Estimated by a model fitted to DFT

surrogate r2SCAN+rVV10 run on WC (10-10) covered by LiZn (100) finished: W_sep = 2.6 J m⁻²
surrogate r2SCAN+rVV10 run on V6Si5 (010) covered by ScB2 (10-11) finished: W_sep = 3.71 J m⁻²